Machine-learning estimates for materials that may not exist

[ML-r2SCAN] Pt5CuBi (P4/mmm): smallest principal plasma frequency = 4.73 eV
[ML-r2SCAN] SrAgFeTe3 (P2_1/m): smallest principal plasma frequency = 0.38 eV
[ML-r2SCAN] ScNb3O8 (P-4m2): smallest principal plasma frequency = 0.28 eV
[ML-r2SCAN] TbPd2Ge2 (I4/mmm): smallest principal plasma frequency = 4.77 eV
[ML-r2SCAN] Y2Mg2Fe (I4/mmm): smallest principal plasma frequency = 2.57 eV
[ML-r2SCAN] TaNb13Co2CuSn3 (P3m1): smallest principal plasma frequency = 1.80 eV
[ML-r2SCAN] ZnGaFe28Pt2 (Cmme): smallest principal plasma frequency = 4.56 eV
[ML-r2SCAN+rVV10] TiV2Te6 (C2/m): smallest principal plasma frequency = 1.26 eV
[ML-r2SCAN] CeMo2 (P6_3/mmc): smallest principal plasma frequency = 3.24 eV
[ML-r2SCAN] Cu2AlPd5 (Pbam): smallest principal plasma frequency = 4.24 eV
[ML-r2SCAN] Ni2PdAl3 (P4/mmm): smallest principal plasma frequency = 6.63 eV
[ML-r2SCAN+rVV10] BaTh3Co2Bi6 (C222_1): smallest principal plasma frequency = 1.04 eV
[ML-r2SCAN] Sr3Ca6Ag6Te10F5 (C2/m): smallest principal plasma frequency = 0.27 eV
[ML-r2SCAN] La12Ca5Sn (Immm): smallest principal plasma frequency = 1.30 eV
[ML-r2SCAN] RhPdGa2 (P4/mmm): smallest principal plasma frequency = 5.37 eV
[ML-r2SCAN] Li5(O2)6 (P2/m): smallest principal plasma frequency = 0.35 eV
[ML-r2SCAN] Ti2Bi3Sb (Fmm2): smallest principal plasma frequency = 1.62 eV
[ML-r2SCAN] PdAl5Sn4 (Amm2): smallest principal plasma frequency = 4.01 eV
[ML-r2SCAN] Ag4Cu3Ga4 (Pmmm): smallest principal plasma frequency = 6.17 eV
[ML-r2SCAN] YPdAu2 (Cmcm): smallest principal plasma frequency = 3.84 eV
[ML-r2SCAN] CaPd2Ga5 (Immm): smallest principal plasma frequency = 4.76 eV
[ML-r2SCAN] KIn3Co32Sb8 (P-1): smallest principal plasma frequency = 2.08 eV
[ML-r2SCAN] Ca5Pt2Pd (I4/mcm): smallest principal plasma frequency = 2.43 eV
[ML-r2SCAN] PdIr3 (C2/m): smallest principal plasma frequency = 6.10 eV